Compound & Theory & Remark & Schottky barrier to the conduction band [eV] \\
\hline
V3Pd on ZnO(10-10) & ML-r²SCAN with HSE06 band edges & this method failed a lab check & -0.15 \\